Formula & Symmetry & Case & Theory & Remark & Result \\
\hline
amorphous Co76B19Ge5 & - & - & ML-r2SCAN & a learned potential made the glass & material density 8.40 g/cm^3 \\
amorphous Al50Si27Ta23 oxide & - & - & ML-r2SCAN & a learned potential made the glass & estimated band gap including tail states 3.84 eV \\
P4/nmm LaOF(101) on 6H SiC(0001)B & - & - & ML-r2SCAN+rVV10 & this method failed a lab check & work of separation (WoS) 1.84 J m-2 \\
La14YMg & Amm2, orthorhombic & - & ML-r2SCAN & - & heat of formation 0.01 eV/atom \\
Mg6Ge2Si & Immm, orthorhombic & (110) surface plane, from the bulk band edges & ML-r2SCAN & - & VBM depth below vacuum 3.27 eV \\
MnOs on amorphous Al2O3 & - & - & ML-r2SCAN & a learned potential made the glass & unrelaxed work of separation 1.90 J m-2 \\
NiCr3(PO4)4 & Pm, monoclinic & - & ML-r2SCAN+U & - & shear modulus μ 66 GPa \\
CrTcO3 & R3c, rhombohedral & (0001) surface plane & ML-r2SCAN & - & surface energy per unit area 1.69 J m-2 \\
RuPb on amorphous ZrO2 & - & - & ML-r2SCAN & a learned potential made the glass & unrelaxed work of separation 0.16 J m-2 \\
K2TeO3 & P-3 & interstitial H & ML-DD-RSH-CAM & further charges may be stable & trap level Et − Ev (0/-1) 5.01 eV \\
KNb24C6N6O8 & Pc, monoclinic & - & ML-r2SCAN & - & shear modulus μ 86 GPa \\
Li2CoO3 & C2/m, monoclinic & - & ML-r2SCAN+U & - & estimated VBM–CBM gap 1.44 eV \\
RbHgAuS2 & P2/c, monoclinic & Li-for-Hg substitution (Li(Hg)), optimal growth conditions for forming the defect & ML-r2SCAN+rVV10 with HSE06 band edges & further charges may be stable & formation energy with the Fermi level at midgap 0.10 eV \\
Tm5TiMn2Ir2 & Pmmm & - & ML-r2SCAN & - & plasma energy 2.21 eV \\
a-Y2Te3 on top of MoS2 monolayer & - & - & ML-r2SCAN with hybrid band edges & a learned potential made the glass; this method failed a lab check & conduction band offset (CBO, Y2Te3 relative to MoS2) 1.77 eV \\
HfCuGa5 & P4/mmm, tetragonal & - & ML-r2SCAN & - & ρ(300 K) 22.3 μΩ-cm \\
La2ThP2PdO9 & P-1, triclinic & - & ML-r2SCAN & - & static k value 14.9 \\
Ga2Se3 & Cc, monoclinic & Mg-for-Ga substitution (Mg(Ga)) & ML-HSE06 & further charges may be stable & trap level Et − Ev (0/-1) 0.35 eV \\
NiAs2 deposited on O-terminated diamond (001) & - & - & ML-r2SCAN with HSE06 band edges & this method failed a lab check & n-type barrier height 2.98 eV \\
VPd3 & Pmmn, orthorhombic & (100) surface plane & ML-r2SCAN & - & r²SCAN ΔE_ads(S) -2.30 eV \\
Al13Cd6Fe13 & Imm2, orthorhombic & (110) surface plane & ML-r2SCAN & - & surface energy per unit area 1.34 J m-2 \\
Na4O(SO4) & C2/m, monoclinic & - & ML-r2SCAN+rVV10 & - & electron effective mass m* 0.55 m_e \\
amorphous SiO2/HfO2 with an oxide layer of 75% Pb and 25% Ta & - & - & ML-r2SCAN & a learned potential made the glass; this method failed a lab check; the HfO2 is largely crystalline & threshold-voltage change (ΔVTH) -0.729 V \\
solid solution of gallium in aluminum at a temperature of 850 K & - & - & ML-r2SCAN & - & grain boundary segregation free energy -0.24 eV \\
Na2ZnCoO4 & P2/c, monoclinic & - & ML-r2SCAN & without LO-TO splitting & top zone-centre optical mode 599 cm⁻¹ \\
amorphous W60Pt35Ge5 oxide & - & - & ML-r2SCAN & a learned potential made the glass & ε(0) 11.7 \\
Ce (001)/ZrO2 (110) (polar orthorhombic hafnia structure) interface & - & - & ML-r2SCAN+rVV10 & this method failed a lab check & interfacial cleavage energy 1.99 J m-2 \\
Cs2KMn2GaN2 & P-1, triclinic & neutral vacant N site (Va(N)), under nitrogen-rich conditions & ML-r2SCAN & - & formation energy E_f 2.62 eV \\
Be6N3H2Br & P-3m1 & - & ML-r2SCAN & - & hole mass 1.43 m_e \\
Na3GdP2 & P-3m1, trigonal & - & ML-r2SCAN & - & heat of formation -0.85 eV/atom \\
amorphous SiO2/HfO2 gate stack with 75% P–25% Ce oxide dipole layer & - & - & ML-r2SCAN & a learned potential made the glass; this method failed a lab check; the HfO2 is largely crystalline & threshold-voltage change (ΔVTH) -0.635 V \\
LuSi deposited on diamond (001) & - & - & ML-r2SCAN with HSE06 band edges & this method failed a lab check & n-type barrier height 4.32 eV \\